Estimates, from a fitted model

Columns: ML-estimated dielectric constant; ML-estimated average volume per atom [Å³ per atom]; ML-estimated coefficient of thermal conductivity [W/(cm K)]
Ba2HoNb0.97P0.03Ce0.018O6.04: 38.5 14.99 0.0283
ZnSiTeO6: 10.7 10.47 0.052
CaBaHoNbCe0.018O6.04: 34.6 14.07 0.0196
KP0.8Nb0.2O3: 7.7 15.44 0.0181
EuTaTiS6: 36.0 21.1 0.0177
LaPbO3: 31.3 15.81 0.0164
Br2O5: 8.1 15.94 0.0219
SiB0.06C0.94: 10.4 10.52 0.99